According to ML-r2SCAN, Ra3ZnMo2P4O18 (P21/c) has an effective mass (holes) of 17.3 m_0.

At the ML-r2SCAN+rVV10 with HSE06 band edges level, Pd(111) on a ZnF<sub>2</sub>(110) substrate shows an n-type Schottky barrier of 1.90 eV.

According to ML-r2SCAN+rVV10, C<sub>7</sub>H<sub>8</sub>S (P2<sub>1</sub>/c, no. 14) has an E<sub>f</sub> of -0.02 eV/atom.

According to ML-r2SCAN+rVV10, F-43m CuI(110) on Fm-3m CaS(100) (remark: this method failed a lab check) has an ideal work of separation of 0.34 J m⁻².

According to ML-r2SCAN+rVV10, Tl2GeO3 (Cmc21) has an effective mass (holes) of 1.31 m_0.

At the ML-r2SCAN level, CuPd<sub>5</sub>Rh<sub>4</sub> (P4/m, no. 83) shows a compression modulus of 209 GPa.

At the ML-r2SCAN level, Al<sub>4</sub>CdO<sub>7</sub> (Cmcm, no. 63) shows an ion-clamped dielectric constant of 2.84.

According to ML-r2SCAN with HSE06 band edges, the MoNi<sub>4</sub>/AlGaAs<sub>2</sub>(001) contact (remark: this method failed a lab check) has an n-type Schottky barrier of 1.00 eV.

According to ML-r2SCAN+U and PBEsol+U, Ge<sub>2</sub>Nb<sub>4</sub>O<sub>19</sub>Si<sub>2</sub>Tl<sub>6</sub> (P2/c, no. 13) has an ε(0) of 31.2.

At the ML-r2SCAN with HSE06 band edges level, the MoAl<sub>5</sub>/6H-SiC(0001) contact (remark: this method failed a lab check) shows an n-type Schottky barrier of 1.17 eV.

According to ML-r2SCAN, the (112) surface of V2Cu3Al (P4/mbm) has a workfunction of 4.38 eV.

According to ML-DD-RSH-CAM, a vacant Ag site in Ag<sub>2</sub>BeSnTe<sub>4</sub> (I-4, no. 82) (remark: further charges may be stable) has an E(0/−) - E<sub>VBM</sub> of 0.02 eV.

According to ML-r2SCAN, the a-HfSiO<sub>4</sub>/crystalline TaVN<sub>2</sub> interface (remark: a learned potential made the glass; this method failed a lab check) has an effective work function (EWF) of 3.98 eV.

According to ML-HSE06+D3, RbLiRe2O8 (C2/m) has an E<sub>f</sub> of -1.88 eV/atom.

According to ML-PBEsol+U, FeGaO<sub>12</sub>Se<sub>3</sub> (R-3, no. 148) has an ion-clamped dielectric constant of 3.66.

At the ML-r2SCAN+rVV10 level, the (010) surface of AuAlSe2 (Ibam) shows a surface energy per unit area of 0.22 J m⁻².

At the ML-r2SCAN+D3 level, Te<sub>43</sub>Se<sub>30</sub>Ge<sub>27</sub> glass (remark: a learned potential made the glass) shows an estimated electronic gap not counting tail states of 1.14 eV.

According to ML-r2SCAN, Si<sub>86</sub>N<sub>8</sub>O<sub>6</sub> glass (2.374 g/cc) (remark: a learned potential made the glass) has an ε(0) of 16.0.

According to ML-r2SCAN, the a-HfO<sub>2</sub>/largely disordered AuTi interface (remark: a learned potential made the glass; this method failed a lab check) has an effective work function (EWF) of 3.82 eV.

According to ML-r2SCAN, Co<sub>78</sub>B<sub>12</sub>Fe<sub>10</sub> glass (remark: a learned potential made the glass) has a ρ of 8.47 g/cm³.

At the ML-HSE06 level, cubic perovskite CsF<sub>3</sub>Sr shows an estimated energy gap of 8.28 eV.

At the ML-HSE06+SOC level, the interface of Si<sub>0.125</sub>Ge<sub>0.875</sub> with Al<sub>0.4375</sub>Ga<sub>0.5625</sub>As, (001) orientation, at the in-plane lattice constant of GaAs (remark: this method failed a lab check) shows a valence band lineup (first layer measured from the second layer) of 0.77 eV.

At the ML-r2SCAN level, BaGa<sub>2</sub>In<sub>2</sub> (R-3, no. 148) shows an estimated energy gap of 0.00 eV.

According to ML-HSE06, the chalcopyrite GeN<sub>2</sub>Zn (211) surface (from the bulk band edges) has a valence band maximum below the vacuum level of 6.80 eV.